Estimates, from a fitted model

ML-estimated a-axis lattice constant [ångströms]:
Cs2WCl5.64O0.36 (Fm-3m) is 10.93
Cs$_{7}$N$_{2}$Cl (F-43m, cubic) is 9.61
Mn$_{3}$Zr (P6$_{3}$/mmc, hexagonal) is 5.538
RbBPd6 (R-3) is 6.131
LaCuHgAs$_{2}$ (P-3m1, trigonal) is 4.311
Na$_{4}$Cl$_{2}$O (I4/mmm, tetragonal) is 4.391
LaCu1.11Si1.6Mg0.4 (P4/nmm) is 4.907
Cr$_{0.0002}$Cd$_{0.9894}$Bi$_{0.022}$Se$_{0.9884}$ (P6$_{3}$mc, hexagonal) is 4.288